{"compound": "orthorhombic VMo11(121) slab", "space_group": "Immm, No. 71", "method": "ML-r2SCAN meta-GGA", "WF [eV]": 4.14}
{"compound": "orthorhombic Ba3IrO6", "space_group": "Pccn, No. 56", "method": "ML-HSE06 hybrid DFT", "estimated energy gap [eV]": 2.10}
{"compound": "Si1−xGex (x = 0.125)–Si1−xGex (x = 0.875) heterointerface, coherently strained to (110)-oriented Si", "method": "ML-HSE06+SOC", "remark": "this method failed a lab check", "band offset CBM(Si0.125Ge0.875) − CBM(Si0.875Ge0.125) [eV]": 0.11}
{"compound": "tetragonal KAlSiO4", "space_group": "I-4, No. 82", "method": "ML-r2SCAN+rVV10", "isotopically pure average lattice thermal conductivity at 300 K (r2SCAN, BTE) [W/(m·K)]": 3.3}
{"compound": "a-Mg0.38La0.33Ta0.29O1.6", "method": "ML-r2SCAN meta-GGA", "remark": "a learned potential made the glass", "form. energy [eV atom⁻¹]": -3.18}
{"compound": "wurtz-stannite Cu2ZnSiS4", "system": "Ru_{Cu}", "method": "an ML model of the study of a defect (r2SCAN, against HSE06's band edges)", "remark": "further charges may be stable", "E_form (mid-gap Fermi level, growth conditions favoring the defect) [eV]": 3.01}
{"compound": "amorphous H66Si24N10 at 2.582 g/cm³", "method": "ML-r2SCAN+rVV10", "remark": "a learned potential made the glass", "energy of formation from the elements [eV atom⁻¹]": 0.01}
{"compound": "HfIr3 on CdSe (000-1)", "method": "ML-r2SCAN meta-GGA", "interface energy per unit area [J m-2]": 0.74}
{"compound": "amorphous Si54Fe33Al13 oxynitride with 34% N", "method": "ML-r2SCAN meta-GGA", "remark": "a learned potential made the glass", "static dielectric constant ε0": 8.4}
{"compound": "amorphous Zn58Al42 oxide", "method": "ML-r2SCAN+rVV10", "remark": "a learned potential made the glass", "Young modulus [GPa]": 106}
{"compound": "triclinic La3Bi5Se12(010) slab", "space_group": "P-1, No. 2", "system": "from the bulk band edges", "method": "ML-r2SCAN meta-GGA", "ionization energy [eV]": 5.46}
{"compound": "monoclinic AgZnCl4(11-1) slab", "space_group": "P2/c, No. 13", "method": "ML-r2SCAN+rVV10", "ionization energy [eV]": 7.39}